Surrogate-model predictions

We ran estimated r²SCAN+rVV10 on TiW (110) [Fd3̄m] [bcc (110)] on top of AgInO₂ (011̄2) [R3̄m] (remark: this method failed a lab check: work of separation) and found that its work of separation W_sep is 3.23 J m-2.

We ran estimated r²SCAN+rVV10 on Co₂Al₉ (101) [P2₁/c] on top of Tc (0001) [P6₃/mmc] and found that its work of separation W_sep is 4.01 J m-2.

When Amm2 KNbO3(100) on F-43m AlP(110) is calculated with estimated r²SCAN+rVV10, the work of separation W_sep is 0.43 J m-2.

We ran estimated r²SCAN+rVV10 on Pd₃Te₂ (021) [Cmcm] on top of BiTi₈O₇ (010) [Cmmm] and found that its work of separation W_sep is 1.85 J m-2.

When Pm-3n W(100) on P4/mmm MnIr(112) is calculated with estimated r²SCAN+rVV10, the work of separation W_sep is 5.1 J m-2.

When TaN (101̄1) [P6̄2m] on top of PrScO₃ (100) [Pnma] is calculated with estimated r²SCAN+rVV10 (remark: this method failed a lab check: work of separation), the work of separation W_sep is 2.14 J m-2.

We ran estimated r²SCAN+rVV10 on Pm-3m PaIr3(100) on F-43m InP(110) (remark: this method failed a lab check: work of separation) and found that its work of separation W_sep is 3.38 J m-2.

When Pm-3m TmAu(110) on Fm-3m SrSe(100) is calculated with estimated r²SCAN+rVV10 (remark: this method failed a lab check: work of separation), the work of separation W_sep is 0.85 J m-2.

We ran estimated r²SCAN+rVV10 on ZnO (101̄0) [P6₃mc] on top of HgCdO₂ (100) [C2/m] and found that its work of separation W_sep is 0.94 J m-2.

When MgB-terminated MgB₂ (101̄4) covered by Au (111) is calculated with estimated r²SCAN+rVV10 (remark: this method has passed no lab check, and failed one on pairs that react), the work of separation W_sep is 2.4 J m-2.

We ran estimated r²SCAN+rVV10 on NiSi₂ (110) [Fm3̄m] on top of ScRh₃ (100) [Pm3̄m] and found that its work of separation W_sep is 4.52 J m-2.

When ZrSiO₄ (101) covered by La (001) is calculated with estimated r²SCAN+rVV10 (remark: this method failed a lab check: a work of adhesion's change between two substrates), the work of separation W_sep is 1.88 J m-2.

When Pm-3m TbHg(110) on I41/a BaWO4(101) is calculated with estimated r²SCAN+rVV10 (remark: this method failed a lab check: work of separation), the work of separation W_sep is 0.93 J m-2.

We ran estimated r²SCAN+rVV10 on Cs₂TeCl₆ (110) [Fm3̄m] on top of ScAlO₃ (001) [Pnma] and found that its work of separation W_sep is 0.36 J m-2.

When TiSi₂ (021) [Cmcm] on top of SrAgP (0001) [P6₃/mmc] is calculated with estimated r²SCAN+rVV10 (remark: this method failed a lab check: work of separation), the work of separation W_sep is 1.69 J m-2.

We ran estimated r²SCAN+rVV10 on I4/mcm CoSn2(110) on Pm-3m VIr3(111) and found that its work of separation W_sep is 3.33 J m-2.